Estimated by a model fitted to DFT

Within estimated r2SCAN meta-GGA, Al_i migration in tetragonal SrTiO3 [I4/mcm, #140] (q=+3) is found to have a migration barrier of 0.8 eV.
Si on Hf's site next to Zr on Hf's site in HfSiO4 [I41/amd] was studied in ML-predicted HSE06 hybrid DFT (remark: shallow levels aren't counted), where its transition level above valence band (-1/-2) equals 5.34 eV.
Chromium at an interstitial site paired with sodium at an interstitial site in monoclinic ZrO2 [P2_1/c, #14] was studied in estimated HSE06 hybrid DFT (remark: shallow levels aren't counted), where its transition level below conduction band (+1/0) equals 0.65 eV.
Within estimated HSE06 hybrid DFT, a selenium-for-oxygen substitution paired with a tantalum-for-hafnium substitution in monoclinic HfO2 [P2_1/c, #14] (remark: shallow levels aren't counted) is found to have a transition level above valence band (+7/+5) of 0.54 eV.
As on N's site next to Hf on Ga's site in wurtzite GaN [P63mc] was studied in ML-HSE06 hybrid DFT (remark: shallow levels aren't counted), where its transition level below conduction band (+2/+1) equals 3.16 eV.
Within ML-predicted HSE06 hybrid DFT, interstitial F next to interstitial N in diamond cubic Si [Fd-3m] is found to have a binding energy (positive if they attract) (between neutral defects) of 2.43 eV.
Within surrogate HSE06 hybrid DFT, C on Ca's site next to Hf on Ca's site in CaF2 [Fm-3m] (remark: shallow levels aren't counted) is found to have a transition level above valence band (0/-1) of 6.89 eV.
Within ML-predicted HSE06 hybrid DFT, a nitrogen-for-silicon substitution paired with a titanium-for-silicon substitution in 4H-SiC is found to have a binding energy (positive if they attract) (between neutral defects) of 0.45 eV.
Within ML-estimated r2SCAN meta-GGA, Sc migration by the interstitial mechanism in WSe2 [P63/mmc] (bulk 2H, charge +1) is found to have a migration barrier of 1.57 eV.
Within ML-predicted HSE06 hybrid DFT, a gallium-for-phosphorus substitution paired with an oxygen-for-phosphorus substitution in zinc-blende InP [F-43m, #216] is found to have a binding energy (positive if they attract) (Ga_P(+1) + O_P(+1) → Ga_P–O_P(+2)) of 0.19 eV.
Hydrogen at an interstitial site paired with nickel at an interstitial site in corundum (Al2O3) was studied in ML-predicted HSE06 hybrid DFT, where its binding energy (positive if they attract) (H_i(+1) + Ni_i(+3) → H_i–Ni_i(+4)) equals -1.22 eV.
Within ML-r2SCAN meta-GGA, Mn_i migration in bixbyite Sc2O3 [Ia-3, #206] (q=+3) is found to have a migration barrier of 1.26 eV.
Within ML-predicted HSE06 hybrid DFT, a phosphorus-for-oxygen substitution paired with a zinc-for-gallium substitution in monoclinic Ga2O3 (remark: shallow levels aren't counted) is found to have a transition level above valence band (-1/-2) of 3.25 eV.
Within ML-estimated HSE06 hybrid DFT, a lithium-for-silicon substitution paired with a vacant oxygen site in sinoite (Si2N2O) is found to have a binding energy (positive if they attract) (Li_Si(-1) + v_O(0) → Li_Si–v_O(-1)) of 3.33 eV.
Within ML-estimated HSE06 hybrid DFT, an aluminum-for-zirconium substitution paired with a tin-for-silicon substitution in tetragonal ZrSiO4 [I4_1/amd, #141] is found to have a binding energy (positive if they attract) (Fermi level at mid-gap) of 0.41 eV.
Sc on Zr's site next to Si on Hf's site in HfZrO4 [Pc] (an ordered alloy) was studied in ML-predicted HSE06 hybrid DFT (remark: shallow levels aren't counted), where its transition level above valence band (-2/-3) equals 5.16 eV.
A substitutional sulfur dopant paired with a substitutional selenium dopant in diamond (C) was studied in estimated HSE06 hybrid DFT, where its binding energy (positive if they attract) (S_C(+1) + Se_C(0) → S_C–Se_C(+1)) equals 1.48 eV.
A potassium-for-indium substitution paired with a zirconium-for-gallium substitution in monoclinic InGaZnO4 [P2/m, #10] (modeled as an ordered alloy) was studied in estimated HSE06 hybrid DFT, where its binding energy (positive if they attract) (K_In(-2) + Zr_Ga(+1) → K_In–Zr_Ga(-1)) equals 0.67 eV.
Within surrogate HSE06 hybrid DFT, an aluminum-for-silicon substitution paired with iron at an interstitial site in β-Si3N4 [P6_3/m, #176] is found to have a binding energy (positive if they attract) (Fermi level at the conduction band's bottom) of -0.71 eV.
Within surrogate HSE06 hybrid DFT, Fe on Al's site next to interstitial H in wurtzite AlN [P63mc] is found to have a binding energy (positive if they attract) (Fe_Al(-1) + H_i(+1) → Fe_Al–H_i(0)) of 1.68 eV.
Within ML-predicted HSE06 hybrid DFT, a potassium-for-indium substitution paired with a phosphorus-for-indium substitution in c-In2O3 is found to have a binding energy (positive if they attract) (between neutral defects) of 5.29 eV.
Within ML-predicted HSE06 hybrid DFT, a carbon-for-tin substitution paired with a zinc-for-tin substitution in cassiterite (SnO2) (remark: shallow levels aren't counted) is found to have a transition level above valence band (+1/0) of 0.66 eV.
Within ML-estimated HSE06 hybrid DFT, a copper-for-germanium substitution paired with a magnesium-for-germanium substitution in α-quartz GeO2 (remark: shallow levels aren't counted) is found to have a transition level above valence band (0/-1) of 1.64 eV.
Ge_i migration in bixbyite Y2O3 [Ia-3, #206] (q=-2) was studied in ML-estimated r2SCAN meta-GGA, where its migration barrier equals 1.34 eV.